ML-r²SCAN+rVV10 gives Cu (111)/MgO (001) (remark: this method failed a lab check) a separation work of 0.8 J/m^2. ML-r²SCAN+rVV10 predicts that Au(001) on NbB(111) (CrB structure) (remark: this method failed a lab check) has a separation work of 3.1 J/m^2. ML-r²SCAN+rVV10 predicts that Pd(111) on Si3N4(0001) (β-silicon nitride structure) (remark: this method failed a lab check) has a separation work of 2.3 J/m^2. ML-r²SCAN+rVV10 gives Pt (001)/B-ended Mo2B (001) (remark: this method failed a lab check) a separation work of 4.9 J/m^2. ML-r²SCAN+rVV10 predicts that Nb (110)/NiSi2 (111) (remark: this method failed a lab check) has a separation work of 3.8 J/m^2. ML-r²SCAN+rVV10 predicts that CuAu(101) on VSi-ended V3Si(001) (A15 structure) (remark: this method failed a lab check) has a separation work of 3.4 J/m^2. ML-r²SCAN+rVV10 predicts that TiAl (101)/MoN (0001) (remark: this method failed a lab check) has a separation work of 4.8 J/m^2. ML-r²SCAN+rVV10 predicts that CuZn (110)/ZrC (001) (remark: this method failed a lab check) has a separation work of 2.2 J/m^2. ML-r²SCAN+rVV10 gives Ir(001) on B2O3(01−11) (trigonal boria structure) (remark: this method failed a lab check) a separation work of 0.5 J/m^2. ML-r²SCAN+rVV10 predicts that Cr (110)/NiSi (011) (remark: this method failed a lab check) has a separation work of 3.7 J/m^2. ML-r²SCAN+rVV10 gives Co(0001) on TiO2(101) (rutile structure) (remark: this method failed a lab check) a separation work of 1.5 J/m^2. ML-r²SCAN+rVV10 predicts that CuAu (101)/TaN-ended tungsten carbide-type TaN (10−11) (remark: this method failed a lab check) has a separation work of 2.6 J/m^2. ML-r²SCAN+rVV10 gives Ag (111)/NaCl (001) (remark: this method failed a lab check) a separation work of 0.4 J/m^2. ML-r²SCAN+rVV10 predicts that Mg (0001)/Nb2C (01−11) (remark: this method failed a lab check) has a separation work of 2.3 J/m^2. ML-r²SCAN+rVV10 predicts that Ru (0001)/WB (112) (remark: this method failed a lab check) has a separation work of 5.0 J/m^2. ML-r²SCAN+rVV10 predicts that Au (111)/Ti2N (111) (remark: this method failed a lab check) has a separation work of 2.7 J/m^2.